Machine-learning estimates, not calculations

[ML-predicted r²SCAN+rVV10] Fm-3m Au(110) on Imma MgB7(010) (remark: this method failed a lab check: work of separation): work of separation = 3.21 J/m²
[ML-predicted r²SCAN+rVV10] Pmmn RuB2(110) on Fm-3m Co2MnAl(100): work of separation = 4.2 J/m²
[ML-predicted r²SCAN+rVV10] I4/mmm Pa(101) on Pbcn Mo2C(101): work of separation = 5.08 J/m²
[ML-predicted r²SCAN+rVV10] Pmn21 AgCd2GaS4(010) with a P-3m1 Nd2O2Se(0001) overlayer: work of separation = 0.9 J/m²
[ML-predicted r²SCAN+rVV10] Pnma GdAlO3(001) with a P2/c InNbO4(110) overlayer: work of separation = 2.56 J/m²
[ML-predicted r²SCAN+rVV10] Ir(111)/B-terminated ScB2(11−21) interface (remark: this method has passed no lab check, and failed one on pairs that react): work of separation = 5.27 J/m²
[ML-predicted r²SCAN+rVV10] R-3m Sb2Te3(0001) with a Pnma GeSe(001) overlayer: work of separation = 0.24 J/m²
[ML-predicted r²SCAN+rVV10] Fd-3m YNi2(111) on Im-3m Mo(110): work of separation = 3.54 J/m²
[ML-predicted r²SCAN+rVV10] I4/mmm Tb2O2Te(101) with a P63/mmc Os(10-10) overlayer (remark: this method failed a lab check: work of separation): work of separation = 1.8 J/m²
[ML-predicted r²SCAN+rVV10] Fm-3m YH2(110) on P6322 Ni3N(11-21): work of separation = 2.52 J/m²
[ML-predicted r²SCAN+rVV10] Pm-3m YPt3(110) with a P63/m Ti3Se4(10-10) overlayer: work of separation = 2.5 J/m²
[ML-predicted r²SCAN+rVV10] Pm-3n V3Sb(111) on P6/mmm YGa2(0001): work of separation = 3.75 J/m²
[ML-predicted r²SCAN+rVV10] P6/mmm BaAg5(0001) with a Fm-3m LaS(100) overlayer: work of separation = 1.14 J/m²
[ML-predicted r²SCAN+rVV10] P4/nmm NdOCl(001) with a P63/mmc Pt2Si3(10-10) overlayer (remark: this method failed a lab check: work of separation): work of separation = 0.37 J/m²
[ML-predicted r²SCAN+rVV10] I4/mmm Ca4P2O(101) with an I4/mmm MoSi2(110) overlayer (remark: this method failed a lab check: work of separation): work of separation = 1.47 J/m²
[ML-predicted r²SCAN+rVV10] I-43d Bi4Si3O12(110) with a Fm-3m HfB12(110) overlayer (remark: this method failed a lab check: work of separation): work of separation = 1.56 J/m²
[ML-predicted r²SCAN+rVV10] C2/m In2Ge2O7(010) with a P6222 TaGe2(0001) overlayer (remark: this method failed a lab check: work of separation): work of separation = 1.92 J/m²
[ML-predicted r²SCAN+rVV10] R3m InSe(0001) with a Cmcm CaAg(001) overlayer (remark: this method failed a lab check: work of separation): work of separation = 0.99 J/m²
[ML-predicted r²SCAN+rVV10] Cmc21 Sr2Nb2O7(010) with a P63/m Nb3S4(10-10) overlayer (remark: this method failed a lab check: work of separation): work of separation = 1.17 J/m²
[ML-predicted r²SCAN+rVV10] Pm-3m BaSnO3(100) with a P4/mmm Ba2Nb5O9(001) overlayer (remark: this method failed a lab check: work of separation): work of separation = 3.2 J/m²
[ML-predicted r²SCAN+rVV10] P-62m Pd2Si(10-10) on C2/m CuAl(11-2): work of separation = 3.15 J/m²
[ML-predicted r²SCAN+rVV10] Fm-3m ZrB12(100) with an I4/mcm Cr5B3(001) overlayer: work of separation = 6.53 J/m²
[ML-predicted r²SCAN+rVV10] Pb(001)/C-terminated WC(0001) interface (remark: this method has passed no lab check, and failed one on pairs that react): work of separation = 2.15 J/m²
[ML-predicted r²SCAN+rVV10] P42/nmc ZrO2(101) with a P4/mmm MnPd(110) overlayer (remark: this method failed a lab check: work of separation): work of separation = 1.32 J/m²
[ML-predicted r²SCAN+rVV10] Pm-3m NbRh3(100) on Cmc21 SrBi2Ta2O9(100) (remark: this method failed a lab check: work of separation): work of separation = 3.09 J/m²
[ML-predicted r²SCAN+rVV10] I41/amd CaCrO4(100) with a P-3m1 HfS2(0001) overlayer: work of separation = 0.31 J/m²
[ML-predicted r²SCAN+rVV10] Fm-3m Co(100) on P212121 GeF2(100) (remark: this method failed a lab check: work of separation): work of separation = 1.06 J/m²
[ML-predicted r²SCAN+rVV10] Pm-3m Ca3BiN(110) with a Pnma Ni2Si(100) overlayer (remark: this method failed a lab check: work of separation): work of separation = 2.08 J/m²
[ML-predicted r²SCAN+rVV10] I41md TaAs(001) on Fm-3m Rb2SnCl6(100) (remark: this method failed a lab check: work of separation): work of separation = 0.06 J/m²
[ML-predicted r²SCAN+rVV10] C2/c YNbO4(22-1) with a Pm-3m TiTc(111) overlayer (remark: this method failed a lab check: work of separation): work of separation = 1.69 J/m²
[ML-predicted r²SCAN+rVV10] P63mc GaN(10-10) with a P63/mmc Tl(10-11) overlayer (remark: this method failed a lab check: work of separation): work of separation = 0.99 J/m²
[ML-predicted r²SCAN+rVV10] P4/nmm BiOF(001) with a R3m KBrO3(11-20) overlayer: work of separation = 0.45 J/m²